# Values estimated by a neural network for real and hypothetical materials

Calculations on the point defect Ni$_{\mathrm{Sn}}$ in K$_{2}$Sn(NH$_{2}$)$_{6}$ (R$\bar{3}$, #148) with ML-r2SCAN with HSE06 band edges (remark: further charges may be stable) yield a trap level E$_{t}$ − E$_{v}$ (0/-1) of 2.31 eV. With ML-r2SCAN with HSE06 band edges, we obtain for the point defect Y$_{\mathrm{Na}}$ in elpasolite Rb$_{2}$NaScF$_{6}$ (remark: further charges may be stable) a trap level E$_{t}$ − E$_{v}$ (0/-1) of 8.38 eV. With ML-HSE06, we obtain for interstitial Hg in Ca2HgF6 (Immm) (remark: further charges may be stable) a trap level E$_{t}$ − E$_{v}$ (0/-1) of 4.85 eV. Calculations on the point defect Vac$_{\mathrm{Mg}}$ in NaMgSb (P4/nmm, #129) with ML-HSE06 (remark: further charges may be stable) yield a trap level E$_{t}$ − E$_{v}$ (0/-1) of 0.08 eV. With ML-HSE06, we obtain for the point defect Rh$_{\mathrm{Zr}}$ in NaCuZrS$_{3}$ (Cmcm, #63) (remark: further charges may be stable) a trap level E$_{t}$ − E$_{v}$ (0/-1) of 0.32 eV. Calculations on the point defect Sb$_{\mathrm{Sn}}$ in stannite Ag$_{2}$CdSnS$_{4}$ with ML-r2SCAN+rVV10 with HSE06 band edges (remark: further charges may be stable) yield a trap level E$_{t}$ − E$_{v}$ (0/-1) of 1.29 eV. With ML-r2SCAN with HSE06 band edges, we obtain for the point defect Fe$_{\mathrm{Ti}}$ in Zr$_{2}$TiO$_{6}$ (Fddd, #70) (remark: further charges may be stable) a trap level E$_{t}$ − E$_{v}$ (0/-1) of 1.77 eV. Calculations on the point defect Vac$_{\mathrm{S}}$ in promethium sesquisulfide (R$\bar{3}$c, #167) with ML-r2SCAN+rVV10 with HSE06 band edges (remark: further charges may be stable; 4f levels left out) yield a trap level E$_{t}$ − E$_{v}$ (0/-1) of 3.23 eV. Calculations on the point defect In$_{\mathrm{Y}}$ in yttrium aluminum garnet (Ia$\bar{3}$d, #230) with ML-r2SCAN with HSE06 band edges (remark: further charges may be stable) yield a trap level E$_{t}$ − E$_{v}$ (0/-1) of 5.16 eV. Calculations on C on O's site in Sr4RhTaO8 (Cmmm) with ML-r2SCAN with HSE06 band edges (remark: further charges may be stable) yield a trap level E$_{t}$ − E$_{v}$ (0/-1) of 1.54 eV. With ML-r2SCAN+rVV10 with HSE06 band edges, we obtain for the point defect W$_{\mathrm{Li}}$ in Li$_{3}$Pb$_{2}$NpS$_{6}$ (C2/m, #12) (remark: further charges may be stable) a trap level E$_{t}$ − E$_{v}$ (0/-1) of 1.31 eV. Calculations on the point defect Ga$_{\mathrm{Mg}}$ in SrMgPF (P4/nmm, #129) with ML-HSE06 (remark: further charges may be stable) yield a trap level E$_{t}$ − E$_{v}$ (0/-1) of 2.23 eV.